# Output of a DFT surrogate for materials that may not exist (not simulated directly)

Formula; Space group; System; Method; Remark; Result
amorphous Al₁₅.₄Nb₁₂.₆Lu₇O₆₅; -; -; ML-r2SCAN+rVV10; a learned potential made the glass; mass density (ρ) 5.10 g/cm^3
CrFe3Pd2Rh6; R-3m; (10-14) surface; ML-r2SCAN meta-GGA; -; E_vac − EF 4.50 eV